1. Sr2Ti13O22 [C2, #5]: ML-r²SCAN+U effective hole mass 14 mₑ
2. CdCr2Se4 (cadmium chromium selenide) [Fd-3m, #227]: ML-DFT-r2SCAN effective hole mass 1.7 mₑ
3. Cs2TeO2Se2 [C2/m, #12]: ML-r²SCAN+rVV10 effective hole mass 1.6 mₑ
4. MgZnSe2 [P3m1]: ML-r²SCAN+rVV10 effective hole mass 1.1 mₑ
5. RbLiPuS3 [Cmcm, #63]: ML-r²SCAN+rVV10 effective hole mass 2.1 mₑ
6. LiBrO3 [P63, #173]: ML-DFT-r2SCAN effective hole mass 5 mₑ
7. CaNb2O4 [Pbcm, #57]: ML-DFT-r2SCAN effective hole mass 0.6 mₑ
8. KBaInTe2 [R3m, #160]: ML-DFT-r2SCAN effective hole mass 1.2 mₑ
9. ScCuSnSe3 [P21/m, #11]: ML-r²SCAN+rVV10 effective hole mass 0.9 mₑ
10. ordered W0.25Mo0.75Se2 [P-6m2, #187]: ML-r²SCAN+rVV10 effective hole mass 1.1 mₑ
11. SrCo2O4 [P2/m, #10]: ML-DFT-r2SCAN effective hole mass 3.0 mₑ
12. Mg2RhNbO6 [P21/c, #14]: ML-DFT-r2SCAN effective hole mass 3 mₑ
13. FrTa(PO4)2 [P-1, #2]: ML-DFT-r2SCAN effective hole mass 9 mₑ
14. C14H21NO3 [C2/m]: ML-r²SCAN+rVV10 effective hole mass 11 mₑ
15. RbAgBrCl [Cmcm, #63]: ML-r²SCAN+rVV10 effective hole mass 1.1 mₑ
16. BF3 (boron trifluoride) [P63/m, #176]: ML-DFT-r2SCAN effective hole mass 13 mₑ
17. Mn3Cr2Sb(PO4)6 [P1, #1]: ML-r²SCAN+U effective hole mass 11 mₑ
18. NaMoRe2O6 [P-1, #2]: ML-r²SCAN+rVV10 effective hole mass 3.1 mₑ
19. C16Na12CaTe2Se [P-1, #2]: ML-r²SCAN+rVV10 effective hole mass 1.4 mₑ
20. Na2Ni(C5O5)2·6H2O [P-1, #2]: ML-r²SCAN+U effective hole mass 6 mₑ
21. Ga(HF2)F2 [Cc, #9]: ML-r²SCAN+rVV10 effective hole mass 8 mₑ
22. Fr3Rb4KF8 [R-3m, #166]: ML-DFT-r2SCAN effective hole mass 3.1 mₑ
23. K3Sc3TiS8 [R-3m, #166]: ML-DFT-r2SCAN effective hole mass 0.6 mₑ
24. Sr2H3I [Cmc21, #36]: ML-DFT-r2SCAN effective hole mass 1.0 mₑ
25. HgBeTe2 [P31m, #157]: ML-DFT-r2SCAN effective hole mass 0.4 mₑ
26. TiV2O7 [Pnnm, #58]: ML-r²SCAN+U effective hole mass 4 mₑ
27. Fr2K4Mn3Re6Se18 [P1]: ML-DFT-r2SCAN effective hole mass 5 mₑ
28. Mg9Mn2Ga7Sn8Sb22 [C2, #5]: ML-HSE06 with spin–orbit coupling effective hole mass 0.5 mₑ
29. GaNiCrF6 [C2, #5]: ML-r²SCAN+U effective hole mass 9 mₑ
30. Ra2CaY3In3O12 [Pmmm, #47]: ML-DFT-r2SCAN effective hole mass 1.3 mₑ
31. Sr2Cr(CO3)F5 [P21/c]: ML-r²SCAN+U effective hole mass 32 mₑ
32. MgMn3TeCl2O7 [P-1]: ML-r²SCAN+rVV10 effective hole mass 12 mₑ